compound, symmetry, method, electron effective mass [mₑ]
Nb2O9Ti2, "Cmcm, orthorhombic", ML-DFT-r2SCAN, 1.0
BeGaP3Si, "P2_1, monoclinic", ML-r²SCAN+rVV10, 0.4
Br4Np, "C2/m, monoclinic", ML-r²SCAN+rVV10, 10
ClCrLaO4, "C2/m, monoclinic", ML-DFT-r2SCAN, 3
BrCl2K7O2, "I4/mmm, tetragonal", ML-r²SCAN+rVV10, 0.5
Li4Ta4O8La4H4·4H2O, P-1, ML-DFT-r2SCAN, 1.5
Li3Zn(CO3)(PO4), P21, ML-DFT-r2SCAN, 0.7
GeRbS3Y, "P2_1/m, monoclinic", ML-r²SCAN+rVV10, 0.5
Li16Ta2OAs8, R-3, ML-DFT-r2SCAN, 1.3
Bi2PbTe4, "R-3m, rhombohedral", ML-r²SCAN+rVV10, 0.20
LaLi2NaP2, "P-3m1, trigonal", ML-DFT-r2SCAN, 0.6
KLuMnS3, "Cmcm, orthorhombic", ML-DFT-r2SCAN, 2.6
CrGaMgO4, "Imma, orthorhombic", ML-DFT-r2SCAN, 0.8
Ag7NbS6, "Pc, monoclinic", ML-r²SCAN+rVV10, 0.3
C4H17B11, "P2_1/m, monoclinic", ML-r²SCAN+rVV10, 5
CdCl3Na, "R-3, rhombohedral", ML-r²SCAN+U, 0.4
C12H9GdNi2O8, "Cc, monoclinic", ML-r²SCAN+rVV10, 13
F8GdNaPd2, "I422, tetragonal", ML-DFT-r2SCAN, 2.6
Li2S4SnZn, "C2/m, monoclinic", ML-r²SCAN+rVV10, 0.5
S16Ta2Tl7V5, "P6_3mc, hexagonal", ML-DFT-r2SCAN, 6
pyrochlore O7Sm2Ti2, -, ML-DFT-r2SCAN, 1.3
Cl12Mg5Sn, "C2/m, monoclinic", ML-r²SCAN+rVV10, 1.5
C3H10N2O2, Pna21, ML-r²SCAN+rVV10, 3
B2O6RhRu, "R-3, rhombohedral", ML-DFT-r2SCAN, 6
GeKSe3TeTl, "F-43m, cubic", ML-r²SCAN+rVV10, 0.3
Cl10Cs4ORu2, "I4/mmm, tetragonal", ML-r²SCAN+rVV10, 25
GaSiCN, Pmm2, "ML-r²SCAN, over all directions", 0.4
GdO7SbScY, "Imma, orthorhombic", ML-DFT-r2SCAN, 0.6
Br8O3Pd8S, "I4_1/amd, tetragonal", ML-DFT-r2SCAN, 1.9
InO6RhSr3, "R-3c, rhombohedral", ML-DFT-r2SCAN, 0.4
InZr2(PO4)3, R-3c, ML-DFT-r2SCAN, 5
AlSe8Si4, "Amm2, orthorhombic", ML-DFT-r2SCAN, 0.9